| crystal | space group | method | formation energy [eV/atom] |
|---|---|---|---|
| NiAuSb6 | C2/m | ML-r2SCAN+rVV10 | -0.05 |